# Output of a DFT surrogate for possibly hypothetical materials

At the ML-DFT-r2SCAN level, ZrAl<sub>2</sub>O<sub>5</sub> in No. 55 shows a cohesion energy of 6.74 eV atom⁻¹.
According to ML-DFT-r2SCAN, Mn<sub>2</sub>SiAgHgCl<sub>8</sub>F<sub>4</sub> in No. 1 has a cohesion energy of 3.36 eV atom⁻¹.
At the ML-DFT-r2SCAN level, Nb<sub>12</sub>Th<sub>2</sub>LiN<sub>16</sub> in No. 139 shows a cohesion energy of 6.75 eV atom⁻¹.
According to ML-DFT-r2SCAN, GaMg<sub>6</sub>LiO<sub>8</sub> in No. 225 has a cohesion energy of 5.11 eV atom⁻¹.